Predictions of a model fitted to DFT

1. MgSe (space group P6_3/mmc): ML-r2SCAN electronic dielectric permittivity εel (r2SCAN meta-GGA) 5.75
2. CoInCrF6 (space group C2): ML-HSE06 high-frequency dielectric constant ε∞ 2.46
3. YBi3Te6 (space group R-3m): ML-HSE06 high-frequency dielectric constant ε∞ 15.6
4. Ba9Sr3La4Fe8O30 (space group P1): ML-HSE06, on the structure from r2SCAN+U high-frequency dielectric constant ε∞ 4.14
5. Sr2SiS4 (space group P2_1): ML-r2SCAN electronic dielectric permittivity εel (r2SCAN meta-GGA) 4.40
6. BaAg2CTeS3 (space group C2): ML-r2SCAN and r2SCAN+rVV10 high-frequency dielectric constant ε∞ 6.49
7. LaAlAsSnO6 (space group Pc): ML-r2SCAN+U and HSE06 high-frequency dielectric constant ε∞ 4.34
8. K3NaHf2Te6 (space group C2/m): ML-r2SCAN high-frequency dielectric constant ε∞ 6.87
9. La3InO6 (space group Ia-3): ML-r2SCAN electronic dielectric permittivity εel (r2SCAN meta-GGA) 4.17
10. Li5UO5 (space group Immm): ML-r2SCAN high-frequency dielectric constant ε∞ 3.53
11. NaGaGeS4 (space group P-1): ML-r2SCAN electronic dielectric permittivity εel (r2SCAN meta-GGA) 4.50
12. Sr2ScRuO6 (space group C2/m): ML-HSE06 high-frequency dielectric constant ε∞ 5.15
13. CaCu2GeS4 (space group P3_221): ML-r2SCAN electronic dielectric permittivity εel (r2SCAN meta-GGA) 7.21
14. Ba2NdTaO6 (space group C2/m): ML-HSE06 high-frequency dielectric constant ε∞ 4.08
15. LiLaP4O12 (space group P2_1): ML-r2SCAN high-frequency dielectric constant ε∞ 2.61
16. Ag2HgGeSe2S2 (space group C2): ML-r2SCAN and r2SCAN+rVV10 high-frequency dielectric constant ε∞ 8.8
17. NiIn2O5 (space group C2/c): ML-r2SCAN and HSE06 high-frequency dielectric constant ε∞ 6.02
18. U2Cd4Sb2Pb4O23 (space group P-1): ML-r2SCAN high-frequency dielectric constant ε∞ 5.20
19. YZrSbO6 (space group Pna2_1): ML-r2SCANh high-frequency dielectric constant ε∞ 3.97
20. Rb8As2Se (space group Immm): ML-r2SCAN electronic dielectric permittivity εel (r2SCAN meta-GGA) 5.37
21. Rb3Tl3Tc2O6 (space group P2_12_12): ML-r2SCAN high-frequency dielectric constant ε∞ 4.48
22. MnGeS4 (space group C2/m): ML-r2SCAN+rVV10 and PBEsol+U high-frequency dielectric constant ε∞ 13.3
23. Bi2Te3 (space group Pnma): ML-r2SCAN and r2SCAN+rVV10 high-frequency dielectric constant ε∞ 21.8
24. UMoO6 (space group C2/m): ML-r2SCANh high-frequency dielectric constant ε∞ 3.84
25. Ti16FeSn2BO35 (space group P-1): ML-r2SCAN+U and HSE06 high-frequency dielectric constant ε∞ 5.51
26. Ca2Cu(PO4)2 (space group C2): ML-r2SCAN high-frequency dielectric constant ε∞ 3.00
27. ZnNiPdF6 (space group P-31c): ML-r2SCAN+U and HSE06 high-frequency dielectric constant ε∞ 2.67
28. MgCo2MnF8 (space group I-4): ML-r2SCAN+U and HSE06 high-frequency dielectric constant ε∞ 2.27
29. BiTe6Br3 (space group R-3c): ML-r2SCAN and r2SCAN+rVV10 high-frequency dielectric constant ε∞ 10.4
30. Fr5Se4AsO16 (space group P-1): ML-r2SCAN electronic dielectric permittivity εel (r2SCAN meta-GGA) 2.63
31. KIO3 (space group R3c): ML-r2SCAN high-frequency dielectric constant ε∞ 3.29
32. PdHf15O32 (space group C2): ML-r2SCAN high-frequency dielectric constant ε∞ 5.02